Rough figures, taken from calculations and perturbed at random

1. w-AlN, Sc replacing Al neighboring Ti replacing Al: approximate HSE06 binding energy (positive if they attract) (Fermi level at mid-gap) 0 eV
2. baddeleyite (ZrO$_{2}$), F replacing O neighboring the Zr vacancy: approximate HSE06 (remark: the host may rearrange around F_O–v_Zr(0); F_O–v_Zr can rearrange into a lower defect; the host may rearrange around v_Zr(0); v_Zr can rearrange into a lower defect) binding energy (positive if they attract) (between neutral defects) 4.18 eV
3. 4H-SiC (P63mc), B on C's site next to Ga on Si's site: approximate HSE06 binding energy (positive if they attract) (Fermi level at mid-gap) -0.69 eV
4. c-Si, substitutional Bi neighboring substitutional Ga: approximate HSE06 binding energy (positive if they attract) (between neutral defects) 1.82 eV
5. monoclinic HfO$_{2}$ (P2$_{1}$/c), Y replacing Hf neighboring Y replacing Hf: approximate HSE06 binding energy (positive if they attract) (Fermi level at the conduction band's bottom) -0.25 eV
6. zinc-blende GaP (F-43m), N on P's site next to Zn on Ga's site: approximate HSE06 binding energy (positive if they attract) (Fermi level at mid-gap) 0.12 eV
7. rutile GeO$_{2}$, As replacing Ge neighboring N replacing O: approximate HSE06 (remark: As_Ge–N_O(+6) may not be converged; the host may rearrange around As_Ge–N_O(+6); N_O(+5) can rearrange into a lower defect; N_O(+5) may not be converged; the host may rearrange around N_O(+5)) binding energy (positive if they attract) (As_Ge(+1) + N_O(+5) → As_Ge–N_O(+6)) -0.85 eV
8. alpha-Al$_{2}$O$_{3}$ (R$\bar{3}$c), C replacing Al neighboring Ti replacing Al: approximate HSE06 (remark: C_Al–Ti_Al(-4) has rearranged away from the named sites; the host may rearrange around C_Al–Ti_Al(-4); the host may rearrange around C_Al(-3)) binding energy (positive if they attract) (C_Al(-3) + Ti_Al(-1) → C_Al–Ti_Al(-4)) 1.16 eV
9. bixbyite In$_{2}$O$_{3}$ (Ia$\bar{3}$), Mg replacing In neighboring W replacing In: approximate HSE06 binding energy (positive if they attract) (between neutral defects) 3.16 eV
10. α-quartz SiO$_{2}$ (P3$_{2}$21), Ge replacing Si neighboring N replacing O: approximate HSE06 binding energy (positive if they attract) (between neutral defects) -0.19 eV
11. HfZrO4 (Pc), Ga on Hf's site next to interstitial H, an ordered alloy: approximate HSE06 (remark: the host may rearrange around Ga_Hf(+1)) binding energy (positive if they attract) (Fermi level at the host's own trapped hole's level) 0.05 eV
12. InGaZnO4 (P2/m), Mg on Zn's site next to W on In's site, an ordered alloy: approximate HSE06 binding energy (positive if they attract) (between neutral defects) 0.33 eV
13. zinc-blende GaAs (F$\bar{4}$3m), S replacing As neighboring Te replacing As: approximate HSE06 (remark: the host may rearrange around S_As–Te_As(0)) binding energy (positive if they attract) (Fermi level at the conduction band's bottom) -0.32 eV
14. hexagonal La2O3 (P-3m1), Sr on La's site next to interstitial H: approximate HSE06 binding energy (positive if they attract) (between neutral defects) 4.39 eV
15. h-BN (P63/mmc), C on N's site next to Mg on B's site: approximate HSE06 binding energy (positive if they attract) (between neutral defects) 1.05 eV
16. β-Si$_{3}$N$_{4}$, Hf replacing Si neighboring a Si antisite on the N site: approximate HSE06 binding energy (positive if they attract) (between neutral defects) 0.34 eV
17. hafnon (HfSiO$_{4}$), Al replacing Si neighboring Y replacing Hf: approximate HSE06 binding energy (positive if they attract) (between neutral defects) 0.46 eV